## Zn2Sb3P3PdN (101) [P1, no. 1]
ML-RPBE results
Ead of H using RPBE: -0.4 eV

## Tb2MgS4 [I-42d], Mg and S on each other's sites, charge: 0
ML-r2SCAN+rVV10 results
ΔE for site exchange of a nearby atom pair: 6.3 eV

## Sc3N [R-3m, no. 166]
ML-HSE06 results
estimated band gap: 0.0 eV

## Zn [Fm-3m], dilute Ga solute
ML-r²SCAN results
enthalpy of dissolution of the solute from its elemental form: 0.2 eV

## AuCs2Se2 [Ibam, no. 72]
ML-r²SCAN results
unscreened plasma frequency: 1.3 eV

## Si(110) covered by VB, with F segregation
ML-r²SCAN results
interfacial energy σ: 0.7 J m⁻²

## non-crystalline SiScAlOxNy (Si:Sc:Al = 77:16:7, O:N = 74:26)
ML-HSE06 results
remark: a learned potential made the glass
estimated Eg including tail states: 4.4 eV

## Dy3SbO3 [I2_13, no. 199]
ML-r²SCAN results
bulk modulus B0: 102 GPa

## K4SiB3S12 [P2_1, no. 4], vacant boron site
ML-HSE06 results
remark: further charges may be stable
transition level ε(+1/0) measured from the VBM: 0.8 eV

## 1L SnO contacted by As(0001)
ML-r2SCAN+rVV10 results
unrelaxed separation energy per unit area: 0.2 J m⁻²

## CsNb2SiS10 [Cm, no. 8]
ML-r2SCAN+rVV10 results
hole effective mass mp*: 6 m_e

## 1L SnS2 contacted by NiTe2
ML-r2SCAN+rVV10 with HSE06 band edges results
remark: this method failed a lab check
Schottky barrier height for electrons: 0.3 eV

## non-crystalline SiYOxNy (Si:Y = 97:3, O:N = 90:10)
ML-r²SCAN results
remark: a learned potential made the glass
E_form: -2.7 eV/atom

## BaPd2In2 [I4/mmm, no. 139]
ML-r²SCAN results
unscreened plasma frequency: 5.0 eV

## non-crystalline SiYOxNy (Si:Y = 72:28, O:N = 42:58)
ML-r2SCAN with HSE06's shift results
remark: a learned potential made the glass; this method failed a lab check
estimated Tauc gap: 4.5 eV

## Fe2GeSi [P4/mmm], (112) surface
ML-r2SCAN+rVV10 results
work function Φ: 4.7 eV

## hafnium trialuminide [I4_1/amd, no. 141]
ML-r²SCAN results
estimated band gap: 0.0 eV

## 1L ZrS3 contacted by AuAl2(111)
ML-r2SCAN+rVV10 results
unrelaxed separation energy per unit area: 1.8 J m⁻²

## MgCoF5 [C2/c, no. 15]
ML-HSE06 results
ion-clamped dielectric constant: 2.3

## TmSc9Si6Te6S21 [P-1, no. 2]
ML-HSE06 results
remark: 4f levels left out
estimated band gap: 2.0 eV

## Mg0.0625Zn0.9375O/Al0.5Ga0.5N on GaN(0001)
ML-HSE06 + spin-orbit coupling results
remark: this method failed a lab check
hole barrier from Mg0.0625Zn0.9375O into Al0.5Ga0.5N: 0.4 eV

## Pd [Fm-3m], dilute Pt solute
ML-r²SCAN results
enthalpy of dissolution of the solute from its elemental form: -0.1 eV

## PdY2Te2 (2L)
ML-r2SCAN+rVV10 results
remark: this method failed a lab check
work of separation: 0.33 J m⁻²

## BaPbGa4O8 [Imm2], (010) surface, from the bulk band edges
ML-r²SCAN results
valence band maximum below the vacuum level: 6.9 eV